# Machine-learning estimates for materials that may not exist

Al0.6875Ga0.3125P0.625Sb0.375/In0.375Al0.625P on GaAs(001) / ML-HSE06 with spin–orbit coupling (remark: this method failed a lab check) / electron barrier from the first layer into the second: -0.1 eV
GaAs–Al0.9375Ga0.0625As0.75P0.25 heterointerface, (110) orientation, at the in-plane lattice constant of GaP / ML-HSE06 with spin–orbit coupling (remark: this method failed a lab check) / electron barrier from the first layer into the second: -0.4 eV
Al0.375Ga0.625N/InN on GaN(0001) / ML-HSE06 with spin–orbit coupling (remark: this method failed a lab check) / electron barrier from the first layer into the second: -1.6 eV
In0.75Al0.25As0.3125P0.125Sb0.5625–Mg0.6875Hg0.3125Te heterointerface, (001) orientation, at the in-plane lattice constant of GaSb / ML-HSE06 with spin–orbit coupling (remark: this method failed a lab check) / electron barrier from the first layer into the second: 0.4 eV
Ga0.5625In0.4375As–Al0.125In0.875P heterointerface, (110) orientation, at the in-plane lattice constant of InP / ML-HSE06 with spin–orbit coupling (remark: this method failed a lab check) / electron barrier from the first layer into the second: 0.4 eV
In0.125Al0.1875Ga0.6875Sb0.5625P0.4375–Al0.75In0.25P heterointerface, (001) orientation, at the in-plane lattice constant of GaAs / ML-HSE06 with spin–orbit coupling (remark: this method failed a lab check) / electron barrier from the first layer into the second: -0.4 eV
GaSb–Cd0.8125Hg0.1875Se heterointerface, (001) orientation, at the in-plane lattice constant of MgS0.375Se0.625 / ML-HSE06 with spin–orbit coupling (remark: this method failed a lab check) / electron barrier from the first layer into the second: -1.0 eV
AlAs0.3125P0.5625Sb0.125/AlAs0.3125P0.6875 on GaAs(001) / ML-HSE06 with spin–orbit coupling (remark: this method failed a lab check) / electron barrier from the first layer into the second: -0.1 eV
Ga0.1875In0.8125As–AlAs0.5P0.4375Sb0.0625 heterointerface, (001) orientation, at the in-plane lattice constant of Si0.4375Ge0.5625 / ML-HSE06 with spin–orbit coupling (remark: this method failed a lab check) / electron barrier from the first layer into the second: 0.5 eV
Al0.375Ga0.625As/GaAs0.875P0.125 on GaAs(001) / ML-HSE06 with spin–orbit coupling (remark: this method failed a lab check) / electron barrier from the first layer into the second: -0.2 eV
In0.1875Al0.6875Ga0.125As0.75Sb0.25–Ga0.8125In0.1875Sb heterointerface, (001) orientation, at the in-plane lattice constant of CdSe0.0625Te0.9375 / ML-HSE06 with spin–orbit coupling (remark: this method failed a lab check) / electron barrier from the first layer into the second: -0.1 eV
Ga0.625In0.375As–In0.75Ga0.25As0.125P0.875 heterointerface, (110) orientation, at the in-plane lattice constant of GaAs / ML-HSE06 with spin–orbit coupling (remark: this method failed a lab check) / electron barrier from the first layer into the second: 0.2 eV
Si0.28125Ge0.6875Sn0.03125/AlAs on Ge(110) / ML-HSE06 with spin–orbit coupling (remark: this method failed a lab check) / electron barrier from the first layer into the second: 0.0 eV
Zn0.375Hg0.625Te–CdTe0.875S0.125 heterointerface, (110) orientation, at the in-plane lattice constant of Zn0.6875Cd0.3125Te / ML-HSE06 with spin–orbit coupling (remark: this method failed a lab check) / electron barrier from the first layer into the second: 0.4 eV
Ga0.0625In0.9375As–Al0.9375In0.0625As heterointerface, (001) orientation, at the in-plane lattice constant of GaSb / ML-HSE06 with spin–orbit coupling (remark: this method failed a lab check) / electron barrier from the first layer into the second: 0.9 eV
Al0.9375Ga0.0625As/MgSe0.9375Te0.0625 on Hg0.375Mg0.625S(001) / ML-HSE06 with spin–orbit coupling (remark: this method failed a lab check) / electron barrier from the first layer into the second: 0.1 eV
InP0.3125As0.6875–In0.125Ga0.875As0.1875Sb0.8125 heterointerface, (001) orientation, at the in-plane lattice constant of InP / ML-HSE06 with spin–orbit coupling (remark: this method failed a lab check) / electron barrier from the first layer into the second: 0.6 eV
In0.8125Al0.0625Ga0.125P/GaP0.4375Sb0.5625 on GaAs(001) / ML-HSE06 with spin–orbit coupling (remark: this method failed a lab check) / electron barrier from the first layer into the second: 0.3 eV
GaSb0.625As0.375–GaAs heterointerface, (110) orientation, at the in-plane lattice constant of GaAs / ML-HSE06 with spin–orbit coupling (remark: this method failed a lab check) / electron barrier from the first layer into the second: 0.0 eV
Ga0.75In0.25P–Ga0.625Al0.375As heterointerface, (110) orientation, at the in-plane lattice constant of AlAs / ML-HSE06 with spin–orbit coupling (remark: this method failed a lab check) / electron barrier from the first layer into the second: 0.1 eV
Ga0.6875In0.3125As–ZnSe0.75S0.25 heterointerface, (001) orientation, at the in-plane lattice constant of GaAs / ML-HSE06 with spin–orbit coupling (remark: this method failed a lab check) / electron barrier from the first layer into the second: 0.4 eV
Hg0.6875Cd0.3125S/In0.75Al0.25As on InP(001) / ML-HSE06 with spin–orbit coupling (remark: this method failed a lab check) / electron barrier from the first layer into the second: 0.7 eV
Al0.125Ga0.875As0.875Sb0.125–Cd0.5Zn0.5Se heterointerface, (110) orientation, at the in-plane lattice constant of InAs / ML-HSE06 with spin–orbit coupling (remark: this method failed a lab check) / electron barrier from the first layer into the second: 0.2 eV
In0.375Al0.625As0.5625Sb0.4375–InP0.625As0.375 heterointerface, (110) orientation, at the in-plane lattice constant of InP / ML-HSE06 with spin–orbit coupling (remark: this method failed a lab check) / electron barrier from the first layer into the second: -0.7 eV